Estimated by a model fitted to DFT

Pnma PdGe(011) on Pm-3m Cu3Au(100) was studied in ML-estimated r²SCAN+rVV10, where its work of separation equals 2.62 J/m².
the Ba3SnO(111)/Cd(0001) interface was studied in ML-estimated r²SCAN+rVV10, where its work of separation equals 1.3 J/m².
Within ML-estimated r²SCAN+rVV10, the RbCl(100)/cubic GaN(110) interface is found to have a work of separation of 0.6 J/m².
Within ML-estimated r²SCAN+rVV10, the Ga(111)/NbRu(101) interface is found to have a work of separation of 3.09 J/m².
Within ML-estimated r²SCAN+rVV10, Cmcm ZrSi(001) on P4/mmm TiAl(101) is found to have a work of separation of 3.29 J/m².
Within ML-estimated r²SCAN+rVV10, the Co2MnGa(110)/Pt2Ge3(001) interface is found to have a work of separation of 2.76 J/m².
Co(0001) on a ZnF2(110) substrate was studied in ML-estimated r²SCAN+rVV10 (remark: this method failed a lab check: a work of adhesion's change between two substrates), where its work of separation equals 0.73 J/m².
the t-ZrO2(001)/BaTiF6(11-20) interface was studied in ML-estimated r²SCAN+rVV10, where its work of separation equals 0.82 J/m².
the RuO2(100)/NbRu(101) interface was studied in ML-estimated r²SCAN+rVV10, where its work of separation equals 4.7 J/m².
Within ML-estimated r²SCAN+rVV10, the CoPt(101)/MgGeN2(100) interface (remark: this method failed a lab check: work of separation) is found to have a work of separation of 1.92 J/m².
Within ML-estimated r²SCAN+rVV10, the TaSi2(10-10)/SnO2(110) interface (remark: this method failed a lab check: work of separation) is found to have a work of separation of 2.48 J/m².
the BeSe(110)/RbO(011) interface was studied in ML-estimated r²SCAN+rVV10, where its work of separation equals 0.32 J/m².
Within ML-estimated r²SCAN+rVV10, the LiAlGe(110)/CdSnAs2(110) interface is found to have a work of separation of 1.66 J/m².
the Mo3Al2C(100)/rhombohedral InSe(0001) interface was studied in ML-estimated r²SCAN+rVV10 (remark: this method failed a lab check: work of separation), where its work of separation equals 1.04 J/m².
Within ML-estimated r²SCAN+rVV10, the Ca4Al6O13(100)/Sr2ZnN2(001) interface is found to have a work of separation of 1.46 J/m².
Within ML-estimated r²SCAN+rVV10, the Fe2B(101)/Mo2B(211) interface is found to have a work of separation of 4.64 J/m².
the Cu3Sn(100)/Zn2PN3(100) interface was studied in ML-estimated r²SCAN+rVV10 (remark: this method failed a lab check: work of separation), where its work of separation equals 1.36 J/m².
the Ta2C(01-11)/TaB(001) interface was studied in ML-estimated r²SCAN+rVV10, where its work of separation equals 4.71 J/m².
Within ML-estimated r²SCAN+rVV10, I4/mmm Sr3Ti2O7(001) on I4/mmm Ba2ZrS4(001) is found to have a work of separation of 0.54 J/m².
Within ML-estimated r²SCAN+rVV10, the Ca4As2O(001)/Ag2GeO3(001) interface is found to have a work of separation of 2.07 J/m².
Within ML-estimated r²SCAN+rVV10, F-43m ZnTe(100) on I-4 Cu2ZnGeTe4(100) is found to have a work of separation of 1.23 J/m².
the InGaO3(0001)/AgScSe2(10-10) interface was studied in ML-estimated r²SCAN+rVV10, where its work of separation equals 0.93 J/m².
the MgAg(110)/ZrSi2(021) interface was studied in ML-estimated r²SCAN+rVV10, where its work of separation equals 1.94 J/m².
Within ML-estimated r²SCAN+rVV10, the HfSiS(001)/Ni2Si(001) interface is found to have a work of separation of 1.33 J/m².